Machine-learning estimates, not calculations

ML-predicted r2SCAN+rVV10 predicts that ε-Ni$_3$N(11$\bar{2}$1)/cubic NaCl(100) (remark: this method failed a lab check: work of separation) has a separation work of 0.5 J/m². ML-predicted r2SCAN+rVV10 predicts that Pm-3m SrTl(100) on Pm-3m SrTiO3(110) (remark: this method failed a lab check: work of separation) has a separation work of 1.2 J/m². ML-predicted r2SCAN+rVV10 gives fcc Cu(100)/zinc-blende BN(110) (remark: this method failed a lab check: work of separation) a separation work of 1.4 J/m². ML-predicted r2SCAN+rVV10 predicts that FeB-type ZrGe(110)/WC-type ZrTe(10$\bar{1}$0) has a separation work of 1 J/m².